Surrogate-model predictions

Calculations on Li on Ga's site next to interstitial Ga in β-Ga2O3 (space group C2/m) with ML-predicted HSE06 hybrid DFT (remark: shallow levels aren't counted) yield a transition level above valence band (+2/+1) of 0.72 eV. With surrogate HSE06 hybrid DFT, we obtain for nitrogen in an interstitial position adjacent to molybdenum-site tin in 2H-molybdenum disulfide (space group #194) a binding energy (positive if they attract) (Fermi level at the valence band's top) of 0.67 eV. With estimated r2SCAN meta-GGA, we obtain for iron hopping between interstitial positions in rhombohedral lithium tantalate (space group #161) (q = 0) a migration barrier of 0.82 eV. Calculations on Mn on Si's site next to interstitial Si in 4H-SiC (space group P63mc) with ML-HSE06 hybrid DFT yield a binding energy (positive if they attract) (Mn_Si(-1) + Si_i(+1) → Mn_Si–Si_i(0)) of 2.14 eV. Calculations on interstitial Cu next to interstitial O in alpha-quartz SiO2 (space group P3221) with estimated HSE06 hybrid DFT (remark: shallow levels aren't counted) yield a transition level above valence band (+2/+1) of 0.74 eV. Calculations on chlorine in an interstitial position adjacent to a tungsten monovacancy in tungstenite (tungsten disulfide) (space group #194) with ML-predicted HSE06 hybrid DFT yield a binding energy (positive if they attract) (between neutral defects) of 2.72 eV. Calculations on lanthanum-site strontium adjacent to lanthanum-site tin in hexagonal lanthanum oxide with estimated HSE06 hybrid DFT yield a binding energy (positive if they attract) (Sn_La(-3) + Sr_La(-1) → Sn_La–Sr_La(-4)) of -0.23 eV. Calculations on hydrogen in an interstitial position adjacent to aluminum-site manganese in wurtzite aluminum nitride (space group #186) with surrogate HSE06 hybrid DFT yield a binding energy (positive if they attract) (Mn_Al(-1) + H_i(-1) → Mn_Al–H_i(-2)) of -0.38 eV. With ML-HSE06 hybrid DFT, we obtain for Fe migration by the interstitial mechanism in Cu2O (space group Pn-3m) (cuprite, charge +3) a migration barrier of 0.57 eV. Calculations on oxygen-site silicon adjacent to hafnium-site calcium in monoclinic hafnium oxide with ML-estimated HSE06 hybrid DFT yield a binding energy (positive if they attract) (Fermi level at the conduction band's bottom) of -0.94 eV. Calculations on boron hopping between interstitial positions in bulk 2H-tungsten diselenide (space group #194) (q = -1) with ML-predicted r2SCAN meta-GGA yield a migration barrier of 1.18 eV. Calculations on zirconium hopping between interstitial positions in wurtzite beryllium oxide (space group #186) (q = +2) with ML-r2SCAN meta-GGA yield a migration barrier of 1.73 eV. Calculations on Li on Si's site next to interstitial O in beta-Si3N4 (space group P63/m) with ML-HSE06 hybrid DFT (remark: shallow levels aren't counted) yield a transition level above valence band (+1/0) of 0.42 eV. With ML-estimated HSE06 hybrid DFT, we obtain for carbon in an interstitial position adjacent to a germanium monovacancy in rutile germanium dioxide a binding energy (positive if they attract) (between neutral defects) of 7.95 eV. With estimated HSE06 hybrid DFT, we obtain for Zn on In's site next to interstitial Cu in zinc-blende InP (space group F-43m) a binding energy (positive if they attract) (Fermi level at the valence band's top) of 0.52 eV. With surrogate HSE06 hybrid DFT, we obtain for zinc-site indium adjacent to selenium-site carbon in sphalerite zinc selenide a binding energy (positive if they attract) (Fermi level at the valence band's top) of 0.2 eV. Calculations on I on O's site next to interstitial Zn in wurtzite ZnO (space group P63mc) with ML-estimated HSE06 hybrid DFT (remark: shallow levels aren't counted) yield a transition level below conduction band (+3/+2) of 0.18 eV. Calculations on La on Zr's site next to Sb on Hf's site in HfZrO4 (space group Pc) (an ordered alloy) with ML-HSE06 hybrid DFT (remark: shallow levels aren't counted) yield a transition level above valence band (+2/+1) of 0.42 eV. Calculations on F on O's site next to I on O's site in InGaZnO4 (space group P2/m) (an ordered alloy) with ML-estimated HSE06 hybrid DFT yield a binding energy (positive if they attract) (F_O(+1) + I_O(+1) → F_O–I_O(+2)) of -0.08 eV. With surrogate HSE06 hybrid DFT, we obtain for iron in an interstitial position adjacent to oxygen-site carbon in monoclinic zirconia a binding energy (positive if they attract) (Fermi level at the conduction band's bottom) of 0.35 eV. With estimated HSE06 hybrid DFT, we obtain for aluminum-site tin adjacent to aluminum-site calcium in alpha-alumina a binding energy (positive if they attract) (Ca_Al(0) + Sn_Al(+1) → Ca_Al–Sn_Al(+1)) of 0.29 eV. Calculations on indium-site rhenium adjacent to oxygen-site nitrogen in bixbyite indium oxide with estimated HSE06 hybrid DFT (remark: shallow levels aren't counted) yield a transition level above valence band (+5/+3) of 0.31 eV. Calculations on a fluorine interstitial adjacent to calcium-site copper in calcium fluoride (space group #225) with ML-predicted HSE06 hybrid DFT (remark: shallow levels aren't counted) yield a transition level above valence band (+1/0) of 1.29 eV. With surrogate HSE06 hybrid DFT, we obtain for a vacancy of O next to interstitial H in Si2N2O (space group Cmc21) a binding energy (positive if they attract) (Fermi level at the conduction band's bottom) of -0.27 eV.